According to ML-r2SCAN on a learned potential's paths, O migration by the vacancy mechanism in Tm3ScO6 (space group Cmc21) (charge: -2, path: the easiest) has a migration barrier of 0.7 eV.
At the ML-RPBE level, the (110) surface plane of tetragonal YCu3Sb3 (space group P4/nmm) shows an adsorption energy of H by RPBE of 0.0 eV.
According to ML-r2SCAN with HSE06's shift, a-Ge46Sb31S23 (remark: a learned potential made the glass; this method failed a lab check) has an estimated Tauc gap of 0.3 eV.
At the ML-r²SCAN level, orthorhombic LiAl(CO3)(OH)2 (space group Imma) shows a bulk modulus of 72 GPa.